Estimates, from a fitted model

# ML-estimated bulk modulus B [GPa]; ML-estimated melting point [K]; ML-estimated formation enthalpy [eV/at.]
MgO₂ = 151, 1700, -2.08
Cu₀.₂₅Pt₀.₇₅ = 246, 1600, -0.07
Eu₃Si₀.₉₈Ge₀.₀₂O (space group Pnma) = 58, 1600, -1.63
PdCe₆Br₁₀ (space group P-1) = 22.7, 1100, -1.95
Mn1.8Zn0.2P2O7 = 108, 1300, -2.48
Mo₂Ta = 256, 2900, -0.10
Y6Sc2Si12C3N20 = 170, 2100, -1.48
TiCrO₄ = 149, 1800, -2.68
Au₂₀Ni₁₁Tb₄ = 146, 1400, -0.29
BaSi₁.₉₉Ga₀.₀₁ = 32.9, 1500, -0.48
P0.87S0.13O2 (space group P42/mnm) = 25.0, 660, -2.14
MnZn₆O₈ (space group Fm-3m) = 171, 1600, -1.76
NaRu₄Sb₁₂ = 99, 1300, -0.24
Ga1.61Fe0.39O3 = 199, 1700, -2.11
P2Cl3O9 = 11.8, 320, -0.82
MnBrF₆ = 14.4, 420, -1.80